ML-r2SCAN+U gives Co1 Mn5 O24 P6 (space group P1, #1) an estimated band gap of 0.6 eV. ML-DFT (r2SCAN) gives amorphous Y₀.₄₁Si₀.₃₈Al₀.₂₁OxNy (N/(N+O) = 0.07) (remark: a learned potential made the glass) a formation energy per atom of -3.2 eV/atom. ML-DFT (r2SCAN) predicts that the Al1 O8 Rb1 Ti3(100) surface (space group P4̄3m, #215) has a surface energy σ of 0.8 J/m^2. ML-DFT (r2SCAN) gives ZnBe3Se4 (space group R3m) a compression modulus of 75 GPa. ML-DFT-PBEsol predicts that MgGa2In (space group Pnma) has an estimated band gap of 0.0 eV. ML-DFT (r2SCAN) predicts that the Al7 Sr8(201) surface (space group P2₁3, #198) has a work function φ of 2.7 eV. ML-DFT (r2SCAN) predicts that a neutral Sb vacancy in Sn3Sb (space group I-4) (Sb-rich) has a formation energy of 1.5 eV. ML-PBEsol+U gives La2 O4 Si1 (space group P2₁/c, #14) (remark: without LO-TO splitting) a highest-frequency Γ mode without LO–TO splitting of 842 1/cm. ML-r2SCAN+U gives I3 Mn2 O5 Sb3 (space group P1̄, #2) an electron band mass of 1.2 m0. ML-r2SCAN+rVV10 gives a film of cubic InSb(110) on cubic SrTiO₃(100) (remark: this method failed a lab check) a work per unit area to separate the interface into two free surfaces of 0.4 J/m^2. ML-r2SCAN+rVV10 predicts that monolayer Sb2Te3 on WSi2(110) has an unrelaxed separation energy per unit area of 1.4 J/m^2. ML-DFT (r2SCAN) gives Hf1 Nb1 Ta14 (space group Cmmm, #65) a modulus of elasticity in shear of 58 GPa. an ML model of a dielectric-dependent hybrid with spin–orbit coupling predicts that the junction between β-Al₀.₂₅In₀.₅Ga₁.₂₅O₃ and β-(Al₀.₆₂₅Ga₀.₃₇₅)₂O₃ (substrate: β-Al₂Se₃(010)) (remark: this method failed a lab check) has a valence band offset (first layer relative to the second layer) of 0.3 eV. ML-r2SCAN+U predicts that Ca2 Cu1 I2 O2 (space group P4/mnc, #128) has a modulus of elasticity in shear of 20 GPa. ML-r2SCAN+rVV10 predicts that the Sn(101)/ML MoSSe (S side down) contact has an unrelaxed separation energy per unit area of 0.4 J/m^2. ML-r2SCAN, quasi-harmonic to first order predicts that Ba1 La4 (space group I4/mmm, #139) has a mean linear thermal expansion coefficient at 300 K from r2SCAN of 14 ppm/K. ML-DFT (r2SCAN) gives a neutral scandium vacancy in Ba2 O6 Ru1 Sc1 (space group Fm3̄m, #225) (Sc-rich regime) a formation energy of 11.7 eV. ML-r2SCAN with HSE06 band edges predicts that interstitial H in RuReSiO8 (space group C2221) (remark: further charges may be stable) has an ε(+1/0) − Ev of 1.8 eV. ML-r2SCAN+rVV10 with HSE06 band edges gives the Bi(011̄2)/ML antimonene contact (remark: this method failed a lab check) an n-type Schottky barrier of 0.7 eV. ML-DFT (r2SCAN) predicts that the (001) surface of BaSn(PO4)2 (space group C2/m) has a surface energy σ of 0.8 J/m^2. ML-DFT (r2SCAN) predicts that Ag1 La1 Sr1 (space group Pnma, #62) has a ΔEf of -0.1 eV/atom. ML-DFT (r2SCAN) predicts that the IrGe/6H-SiC(0001̄) interface has an areal energy density of the interface of 1.2 J/m^2. ML-r2SCAN+rVV10 with HSE06 band edges gives hexagonal ZnS(0001)A [4H polytype] with a cubic BaS(100) overlayer a valence band offset (film relative to the substrate) of 0.1 eV. ML-DFT (r2SCAN) gives a dilute Mn solute in Nb (space group Im-3m) an impurity solution energy relative to its pure element of 0.2 eV.